Q: What does ML-r²SCAN give for amorphous HfO₂ covered by largely disordered Ga (remark: a learned potential made the glass; this method failed a lab check)?
A: The Φm,eff is 3.92 eV.

Q: What does ML-r²SCAN give for GaBO3 [R-3c]?
A: The electronic contribution to the dielectric constant is 3.44.

Task: estimate the ML-r²SCAN result for intermetallic Ca₂Cu₃Zn₈Al₆(130) surface [Cmcm].
Answer: surface energy σ 1.16 J/m2

Q: What does ML-r2SCAN+rVV10 give for magnesium lanthanum oxide glass (La/(Mg+La) = 0.49) (remark: a learned potential made the glass)?
A: The mass density ρm is 5.07 g/cm³.

Task: estimate the ML-HSEsol result for YAgTh2Te6 [C2/m].
Answer: static εr 16.5

Task: estimate the ML-r2SCAN+rVV10 result for bilayer CaCl2O4 (remark: this method failed a lab check).
Answer: work of adhesion 0.309 J/m2

Task: estimate the ML-r²SCAN result for amorphous HfO₂ covered by Al₃Ca, interfacial oxygen 2 nm⁻² (remark: a learned potential made the glass; this method failed a lab check).
Answer: Φm,eff 3.38 eV

Q: What does an ML model of the study of adsorption in HSE06+D4 (starting from r2SCAN+rVV10's structures) give for Rh₂SiAs(010) surface [Pmc2₁]?
A: The hydrogen adsorption energy E_ads at the HSE06-D4 level is -0.44 eV.

Q: What does ML-r2SCAN+rVV10 with HSE06 band edges give for a K(110)/ZrSiO₄(101) stack?
A: The electron barrier height is 1.70 eV.

Q: What does ML-r2SCAN+rVV10 with HSE06 band edges give for Pm-3m TiRu(100) on Pnma SrZnO2(101) (remark: this method failed a lab check)?
A: The electron barrier height is 0.32 eV.

Task: estimate the ML-PBEsol result for lithium barium hafnium oxide (LiBaHf₇O₁₆) [P1].
Answer: estimated Eg 0.00 eV

Q: What does ML-HSE06 give for strontium iron oxide (Sr₂Fe₂O₅) [Imma]?
A: The electronic contribution to the dielectric constant is 4.42.